Estimates only: a machine-learned model predicted what each named method would give, and no value below is a calculation or measurement. Some random noise has been added.

The interface segregation energy (referenced to the dopant inside the semiconductor, negative if the best interface site attracts it) that ML-predicted r2SCAN assigns to one arsenic atom in place of a host Si atom where ScSi (CrB type) meets SiGe(110) (remark: an idealized interface) is about -1.3 eV.
If ML-predicted HSE06 is used for Mg on Si's site next to Se on Si's site in diamond cubic Si (Fd-3m), the resulting binding energy E_b (neutral defects, positive = bound) is 2.9 eV.
For the complex formed by molybdenum incorporated on the gallium sublattice and a fluorine interstitial in CuAu-type InGaAs2 (an ordered alloy), the association energy for neutral defects (energy released on pairing) at the ML-predicted HSE06 level of theory is 1.3 eV.
Applied to a defect pair of bromine on the arsenic site and zirconium on the gallium site in CuAu-I ordered In0.5Ga0.5As (P-4m2, ordered alloy), ML-predicted HSE06 gives the binding energy (positive if they attract) (between neutral defects) as 0.19 eV.
Our ML-predicted HSE06 estimate of the total binding energy (fully separated minus clustered, neutral charge states throughout) for the Al3V complex in diamond cubic silicon (Fd3̄m) is 3.37 eV.
This section concerns Ti<sub>2</sub>N(110) (anti-rutile type) covered first with phosphorus at 5.7 atoms per nm² and then with Tl(0001) (remark: not checked against measurements), whose relaxed separation energy per unit area in ML-predicted r2SCAN is 1.11 J/m^2.
The binding energy (positive if they attract) (between neutral defects) obtained with ML-predicted HSE06 for a nearest-neighbor Zn<sub>i</sub>–C<sub>Hf</sub> pair in HfSiO<sub>4</sub> (hafnium(IV) silicate) (I4<sub>1</sub>/amd, tetragonal) is 4.5 eV.
The ML-predicted r2SCAN+rVV10 film-substrate work of separation (including relaxation, with the impurity remaining on the surface where it is more stable) for Al(111) on HfO<sub>2</sub>(001) (tetragonal zirconia structure) with 2.4e14 atoms/cm² of chromium between them (remark: this method failed a lab check: a work of adhesion's change between two substrates) is 1.3 J/m^2.
Using ML-predicted HSE06, we find that the incremental binding energy (separate cluster and interstitial minus the combined complex, all neutral) for a vacant site bordered by two B in substitutional positions in diamond cubic Si (Fd-3m) after capturing manganese at an interstitial site is 4.16 eV.
This section concerns one tellurium atom in place of a host Ge atom sitting between the Mo film and the Ge(111) surface (remark: an idealized interface), whose bulk-to-interface transfer energy (dopant energy at the best interface site minus that in the semiconductor) in ML-predicted r2SCAN is -2.3 eV.
The relaxed adhesion energy (work per area to split the interface, minimized over which surface keeps the impurity) obtained with ML-predicted r2SCAN+rVV10 for the La(001)/La<sub>2</sub>O<sub>3</sub>(0001) (A-type sesquioxide type) junction incorporating 3.7e14 carbon atoms per square centimetre (remark: this method failed a lab check: a work of adhesion's change between two substrates) is about 1.16 J/m^2.
[ML-predicted r2SCAN] The bulk-to-interface transfer energy (dopant energy at the best interface site minus that in the semiconductor) for the S_Si substitutional defect at the interface of Rh<sub>2</sub>Ge on SiGe(001) (remark: an idealized interface) is -1.73 eV.
In this work, the complex binding energy (neutral defects, > 0 is attractive) for the (Va_Ga–Hᵢ) defect complex in gallium(III) antimonide-I at the ML-predicted HSE06 level is 1.7 eV.
